Calculated results with some random noise added

approximate HSE06 run on 4H-carborundum, O-O pair (OC–OC) finished: E_b (neutral defects, positive = bound) = 1.26 eV